ML-estimated workfunction of Sc6Sn1.84Cu0.16O at 300 K: 3.60 eV